crystal, symmetry, case, method, remark, result
Ba₂Lu₂O₅, "P4/mmm, No. 123", (101) facet, ML-DFT-r2SCAN, -, surface energy 0.72 J m⁻²
I-42d CuGaSe2(110) on F-43m InAs(110), -, -, ML-r2SCAN+rVV10 with HSE06 band edges, -, valence band offset of CuGaSe₂ with respect to InAs -0.11 eV
Mg₆Zn₃Cd₂TcTe₁₂, "P-1, No. 2", -, ML-r2SCAN+rVV10, -, shear modulus 14.2 GPa
CaAgTe, P63/mmc, F on Te's site, ML-r2SCAN with HSE06 band edges, further charges may be stable, ε(+/0) − E_v 0.41 eV
Ca3Pd3In, Cmcm, -, ML-DFT-r2SCAN, -, unscreened plasma frequency 3.63 eV
Pd₄HfSi₃, "Pm, No. 6", -, ML-DFT-r2SCAN, -, shear modulus 62 GPa
Ba₇P₂Ir₅Ru₃, "C2, No. 5", -, ML-DFT-r2SCAN, -, shear modulus 22.6 GPa
KNaLaVO₅, "P4/nmm, No. 129", "N-for-O substitution, in the growth that favours it most", ML-r2SCAN with HSE06 band edges, further charges may be stable, defect formation enthalpy with the Fermi energy at midgap 1.94 eV